Estimated by a model fitted to DFT

Calculations on the Au_Si-Sb_C pair in 4H-SiC with estimated HSE06 yield a binding energy, neutral complex from neutral partners of 3.87 eV.